Surrogate-model predictions

Compound & Theory & Remark & Result \\
\hline
P6$_3$/mmc Co (0001)/Pm$\bar{3}$m SrTiO$_3$ (100) interface & surrogate r2SCAN+rVV10 & this method failed a lab check: work of separation & work of separation per unit area 1.39 J/m2 \\
R-3c LaCuO3(01-12) on P63/mmc Pt2Si3(10-10) & surrogate r2SCAN+rVV10 & - & work of separation per unit area 4.36 J/m2 \\
P6222 NbSi2(10-10) on P63/mmc Mg(0001) & surrogate r2SCAN+rVV10 & - & work of separation per unit area 1.88 J/m2 \\
Pm-3m HfIr3(111) on P6/mmm NbB2(11-20) & surrogate r2SCAN+rVV10 & - & work of separation per unit area 4.72 J/m2 \\
P63/mmc Tb(10-10) on P63/mmc CuAlO2(10-10) & surrogate r2SCAN+rVV10 & this method failed a lab check: work of separation & work of separation per unit area 2.07 J/m2 \\
P42/mnm TaO2(110) on I4/m Ti5Te4(110) & surrogate r2SCAN+rVV10 & - & work of separation per unit area 1.33 J/m2 \\
Fdd2 Y$_3$Ge$_5$ (011)/I4mm BaSrTi$_2$O$_6$ (110) [perovskite (100)] interface & surrogate r2SCAN+rVV10 & this method failed a lab check: work of separation & work of separation per unit area 2.02 J/m2 \\
I4$_1$/amd TiO$_2$ (101)/Pnnm CaCl$_2$ (010) interface & surrogate r2SCAN+rVV10 & - & work of separation per unit area 0.4 J/m2 \\
Fd-3m LaRu2(111) on P-4m2 HgCdTe2(001) [zincblende (100)] & surrogate r2SCAN+rVV10 & this method failed a lab check: work of separation & work of separation per unit area 2 J/m2 \\
Pm-3m ScPt(111) on C2/m Pt3Si(110) & surrogate r2SCAN+rVV10 & - & work of separation per unit area 3.74 J/m2 \\
Pm$\bar{3}$m LiTl (110)/P6$_3$/mmc Ti (10$\bar{1}$0) interface & surrogate r2SCAN+rVV10 & - & work of separation per unit area 2.22 J/m2 \\
P6/mmm ThNi$_2$ (10$\bar{1}$1)/P4$_2$/mnm RuO$_2$ (100) interface & surrogate r2SCAN+rVV10 & - & work of separation per unit area 3.75 J/m2 \\
P63/mmc NiAs(10-10) on I41/amd WB(001) & surrogate r2SCAN+rVV10 & - & work of separation per unit area 2.16 J/m2 \\
Pm-3m MgPd(110) on I4/mmm WSi2(110) & surrogate r2SCAN+rVV10 & - & work of separation per unit area 2.9 J/m2 \\
Pnma SrRuO$_3$ (100)/Fm$\bar{3}$m AgCl (100) interface & surrogate r2SCAN+rVV10 & this method failed a lab check: work of separation & work of separation per unit area 0.81 J/m2 \\
P4/mmm FePt (001)/Pa$\bar{3}$ RuSe$_2$ (100) interface & surrogate r2SCAN+rVV10 & this method failed a lab check: work of separation & work of separation per unit area 2.44 J/m2 \\
P-6m2 MoP(10-10) on Pm-3m CuAu3(110) & surrogate r2SCAN+rVV10 & - & work of separation per unit area 2.21 J/m2 \\
Pnma SrSnO$_3$ (001)/Pna2$_1$ BiInO$_3$ (100) interface & surrogate r2SCAN+rVV10 & - & work of separation per unit area 2.57 J/m2 \\
Im$\bar{3}$m Na (110)/Pm$\bar{3}$m NiAl (110) interface & surrogate r2SCAN+rVV10 & - & work of separation per unit area 1.33 J/m2 \\
Fm-3m Ag(100) on Pm-3m VTc(110) & surrogate r2SCAN+rVV10 & - & work of separation per unit area 3.04 J/m2 \\
Ta$_2$O$_5$ (100) with a Ca (001) overlayer & surrogate r2SCAN+rVV10 & this method failed a lab check: a work of adhesion's change between two substrates & interface separation energy 1.74 J/m2 \\
Fm$\bar{3}$m CoSi$_2$ (111)/Pm$\bar{3}$m YAg (111) interface & surrogate r2SCAN+rVV10 & - & work of separation per unit area 2.78 J/m2 \\
SnO2-terminated BaSnO$_3$ (001) with an Al (001) overlayer & surrogate r2SCAN+rVV10 & this method failed a lab check: a work of adhesion's change between two substrates & interface separation energy 1.95 J/m2 \\
Pmmn Cu$_3$Al (021)/P6$_3$/mmc Ti$_2$AlC (0001) interface & surrogate r2SCAN+rVV10 & - & work of separation per unit area 4.11 J/m2 \\
W(110) on C-ended Ti3AlC(001) (antiperovskite structure) & surrogate r2SCAN+rVV10 & this method has passed no lab check, and failed one on pairs that react & interface separation energy 4.71 J/m2 \\
I4/mmm Ba$_4$Sb$_2$O (001)/Fm$\bar{3}$m KF (100) interface & surrogate r2SCAN+rVV10 & - & work of separation per unit area 0.39 J/m2 \\
Im$\bar{3}$m W (110)/Pnma ZrGe (010) interface & surrogate r2SCAN+rVV10 & - & work of separation per unit area 3.87 J/m2 \\
Fm$\bar{3}$m Rh$_2$P (111)/P6$_3$/m LaBr$_3$ (10$\bar{1}$0) interface & surrogate r2SCAN+rVV10 & this method failed a lab check: work of separation & work of separation per unit area 0.46 J/m2 \\
Fd$\bar{3}$m Mg$_2$GeO$_4$ (111)/Pmn2$_1$ Cu$_2$ZnSiS$_4$ (110) interface & surrogate r2SCAN+rVV10 & - & work of separation per unit area 1.37 J/m2 \\
I4/mcm TiSb$_2$ (101)/Fm$\bar{3}$m Cu (111) interface & surrogate r2SCAN+rVV10 & - & work of separation per unit area 2.15 J/m2 \\
I4$_1$/amd Zr$_9$S$_2$ (001)/Pm$\bar{3}$n Mo$_3$Ga (100) interface & surrogate r2SCAN+rVV10 & - & work of separation per unit area 4.6 J/m2 \\
P42/mnm RuO2(100) on I4mm BaSrTi2O6(100) [perovskite (110)] & surrogate r2SCAN+rVV10 & this method failed a lab check: work of separation & work of separation per unit area 2.1 J/m2 \\